| compound | symmetry | method | remark | amorphous limit of the lattice thermal conductivity [W/mK] |
|---|---|---|---|---|
| monoclinic RhLiNaF5 | C2/c | ML-DFT-r2SCAN | - | 0.96 |
| tetragonal GaIn4Mg5 | P4/mmm | ML-DFT-r2SCAN | probably metallic, and in good metals electrons carry most of the heat | 0.547 |
| Mg2Zn2Tc | Cm | ML-DFT-r2SCAN | probably metallic, and in good metals electrons carry most of the heat | 0.88 |
| tetragonal AgLa5Te8 | I-4 | ML-r²SCAN+rVV10 | - | 0.411 |
| Ba2Ca4Ge3Te4Se2S6 | P-1 | ML-r²SCAN+rVV10 | - | 0.464 |
| rhombohedral Ag22Sr7Ge7Te28Se | R-3 | ML-r²SCAN+rVV10 | - | 0.349 |
| Ca6In2N | Fm-3m | ML-DFT-r2SCAN | probably metallic, and in good metals electrons carry most of the heat | 0.576 |
| tetragonal Zn4TiZr5 | P4/mmm | ML-DFT-r2SCAN | probably metallic, and in good metals electrons carry most of the heat | 0.780 |
| tetragonal LaTa3Nb3Te6Rh2 | I-4m2 | ML-DFT-r2SCAN | probably metallic, and in good metals electrons carry most of the heat | 0.539 |
| Ca4La3In2As6Cl2 | P1 | ML-r²SCAN+rVV10 | probably metallic, and in good metals electrons carry most of the heat | 0.567 |
| tetragonal Al2Pt9W | P4/mmm | ML-DFT-r2SCAN | probably metallic, and in good metals electrons carry most of the heat | 0.85 |
| rhombohedral Zr3TeS8 | R-3m | ML-r²SCAN+rVV10 | - | 0.567 |